Surrogate-model predictions for real and hypothetical materials (not first-principles results)

ML-r²SCAN+rVV10 run on In4Al2S9 [P21], (001) facet finished: IP = 6.4 eV